Estimated by a model fitted to DFT

Crystal, Symmetry, System, Functional, Long-range migration barrier [eV]
SiC, P63mc, "vacancy-mediated Sr_C (V_C partner) carrying total charge -4, 4H", ML-estimated HSE06, 4.14